Source of all values: a machine-learned model estimating the named method's output, not calculations or measurements. Some random noise has been added.

The estimated r2SCAN prediction for the segregation energy (energy change on moving the dopant from inside the semiconductor to its most stable interface site) of As on a host lattice site at the interface that Si(110) forms with Os (remark: an idealized interface) is about -0.4 eV.
With exchange and correlation described by estimated HSE06, the binding energy (drop in energy from two distant neutral defects to one neutral pair) for the first-neighbour pair formed by Al at a site normally held by Si and Zr at a site normally held by Si in silicon is 0.7 eV.
The predicted relaxed work of separation for the Ce(001)/Ta2C(01-12) (anti-CdI2 structure) boundary decorated with 1.8e14 atoms/cm² of Cl (remark: this method has passed no lab check, and failed one on pairs that react), using estimated r2SCAN+rVV10, is 3.1 J/m².
Q: What is the estimated HSE06 binding energy for Nb at a site normally held by Zr adjacent to an interstitial S atom in zircon, ZrSiO4 (remark: all defects neutral)? A: about 4.1 eV.
With exchange and correlation described by estimated r2SCAN, the interface segregation energy (referenced to the dopant inside the semiconductor, negative if the best interface site attracts it) for one Ni atom in an interstitial position at the plane of contact between RhO2 and SiGe(001) (remark: an idealized interface) is -1.5 eV.
The estimated HSE06 number for the defect-pair binding energy of vanadium occupying one N site with the Sc-on-N substitution as its nearest neighbour in Si2N2O (remark: all defects neutral) is 0.5 eV.
Our estimated r2SCAN estimate of the relaxed film-substrate work of separation for V(110)/LaInO3(100) (orthorhombic perovskite structure) with an amount of H equivalent to 0.44 ML between film and substrate (remark: not checked against measurements) is about 2.29 J/m².
Property: capture energy (drop in energy on adding one neutral interstitial to the neutral cluster); system: a vacancy whose nearest neighbours include two Se in germanium with the Fe_i defect attached; estimated HSE06 value: about 3.0 eV.
For an empty Si lattice site directly beside substitutional Zn on the Si site in orthorhombic Si2N2O, estimated HSE06 gives the pair stabilization energy (energy saved by combining two neutral defects into a neutral complex) as 2.9 eV.
What does estimated HSE06 give for the binding energy of the added interstitial of a vacancy decorated with three S on adjacent substitutional sites in silicon with the Cl interstitial attached (remark: all defects neutral)? 4.25 eV.
